Estimates for ideal, clean interfaces

| compound | functional | remark | result |
|---|---|---|---|
| NiMnSb (100) (F-43m)/TiSi2 (001) (Fddd) | ML-r2SCAN+rVV10 | - | separation work 3.32 J/m2 |
| I4/m Nb5Se4(100) on Pnma SrZrO3(001) | ML-r2SCAN+rVV10 | this method failed a lab check: work of separation | separation work 0.67 J/m2 |
| CrB-type NbB (111)–Al (111) interface | ML-r2SCAN+rVV10 | this method has passed no lab check, and failed one on pairs that react | ideal work of separation (W_sep) 3.26 J/m2 |
| Fe(110) on AlN(11−20) (wurtzite structure) | ML-r2SCAN+rVV10 | this method failed its lab check | ideal work of separation (W_sep) 2.57 J/m2 |